Neural-network predictions for possibly hypothetical materials (not calculations)

ML-r2SCAN predicts that a neutral tellurium vacancy defect in SrCaLuInTe$_4$ (space group P2/m, #10) (tellurium chemical potential at its upper limit) has a ΔE$_f$ of 3.93 eV.

ML-r2SCAN gives an isolated Fe impurity in Zr (zirconium) (space group P6/mmm, #191) an impurity solution energy relative to its pure element of 0.96 eV.

ML-r2SCAN predicts that amorphous HfO$_2$ with a crystalline Ir$_3$Ru overlayer, with 7 interfacial O atoms per nm² (remark: a learned potential made the glass) has an unrelaxed work of separation of 1.63 J m⁻².

an ML model of a dielectric-dependent hybrid + SOC predicts that β-Al1.25Ga0.75O3/β-Al1.5In0.25Ga0.25O3 on β-AlGaO3(−201) (remark: this method failed a lab check) has a valence-band offset (β-Al$_{1.25}$Ga$_{0.75}$O$_3$ minus β-Al$_{1.5}$In$_{0.25}$Ga$_{0.25}$O$_3$) of -0.20 eV.

ML-r2SCAN predicts that NbCrAgC (space group P$\bar{3}$m1, #164) has an unscreened plasma frequency of 2.36 eV.

ML-r2SCAN+rVV10 predicts that SrSn(OH)$_2$S$_2$(10$\bar{1}$3) surface (space group P$\bar{3}$m1, #164) has a surface energy σ of 0.50 J m⁻².

ML-r2SCAN predicts that Ca$_2$TaN$_3$ (space group Cmce, #64) has an estimated electronic band gap of 2.50 eV.

an ML model of the study of adsorption in HSE06 (starting from r2SCAN's structures) predicts that the (110) surface of Ta6Mn2Al2VC6 (space group P-43m) has an OH adsorption energy (HSE06) of -1.73 eV.

ML-r2SCAN with HSE06's shift gives Pb–Ta–S glass (66 at.% Pb, 14 at.% Ta and 20 at.% S) (remark: a learned potential made the glass; this method failed a lab check) an estimated Tauc band gap of 1.23 eV.

ML-r2SCAN predicts that SmLuO$_3$(1 0 0) surface (space group Pnma, #62) (from the bulk band edges) (remark: 4f levels left out) has an IP of 5.81 eV.

ML-r2SCAN gives Cu$_4$PbGe (space group P4/nmm, #129) an E$_{form}$ of 0.09 eV per atom.

ML-r2SCAN predicts that the (111) surface of Ni7Fe (space group Im-3m) has a surface energy σ of 2.22 J m⁻².

ML-r2SCAN+rVV10 gives ZnTe(110) [F$\bar{4}$3m]/Sb$_2$S$_3$(100) [Pnma] (remark: this method failed a lab check) an interfacial work of separation of 0.20 J m⁻².

ML-r2SCAN gives MgAu$_2$(SeO$_4$)$_4$ (space group Fdd2, #43) a total (electronic + ionic) dielectric constant of 6.26.

ML-r2SCAN gives Cs$_2$NaBF$_6$ (space group Fm$\bar{3}$m, #225) a m$_e$* of 0.51 m0.

ML-r2SCAN predicts that Ga–Te–S glass (32 at.% Ga, 38 at.% Te and 30 at.% S) (remark: a learned potential made the glass) has an ε$_s$ of 15.6.